1. P-6m2 MoP(0001) on R-3c Al2O3(01-12), fit 4: ML-r²SCAN+rVV10 with HSE06 band edges (remark: this method failed a lab check) n-type barrier height 3.70 eV
2. hexagonal In<sub>2</sub>Bi (P6<sub>3</sub>/mmc): ML-r²SCAN, quasi-harmonic to first order average linear CTE at 300 K (r2SCAN) 22.5 ppm/K